Estimates, from a fitted model

# ML-estimated forbidden gap [eV]; ML-estimated θ_D [kelvins]
Sn0.98Ge0.02O: 1.28, 301
Lu2SrS4: 2.97, 277
Mn(IrO3)2: 0.70, 478
Rb6La2Ge3Se3O9: 3.50, 236
KPdI3O9: 1.96, 216
Ba2CaSc4TeO12: 4.24, 511
silver beryllium gallium sulfide AgBe2GaS4: 3.54, 388
InCd7S6Cl5: 2.77, 206